Predictions of a model fitted to DFT for materials that may not exist (not first-principles results):

| Formula | Symmetry | Functional | Estimated band gap [eV] |
|---|---|---|---|
| Fe2Ca3O4Br2 | I4/mmm | ML-hybrid DFT (HSE06) | 3.37 |
| InSnO2 | C2/m | ML-hybrid DFT (HSE06) | 0.00 |
| WAlO5 | C2221 | ML-HSE06+D3 | 1.66 |
| Li3SbSe2S2 | C2 | ML-hybrid DFT (HSE06) | 2.75 |
| Ba2RuO6 | C2/m | ML-hybrid DFT (HSE06) | 1.28 |
| NbMgLiO4 | P4122 | ML-hybrid DFT (HSE06) | 5.66 |
| Ir3Sn2 | R-3m | ML-hybrid DFT (HSE06) | 0.00 |
| Cu3SrAs2 | R-3c | ML-hybrid DFT (HSE06) | 0.00 |
| HfTi2Se6 | P-31m | ML-hybrid DFT (HSE06) | 0.43 |
| MgHgS2 | Pmc21 | ML-DD-r2SCANH with spin-orbit coupling | 2.60 |
| Au2PtPdHf2 | Pm | ML-hybrid DFT (HSE06) | 0.00 |
| AuCu2CsO2 | C2/m | ML-hybrid DFT (HSE06) | 2.36 |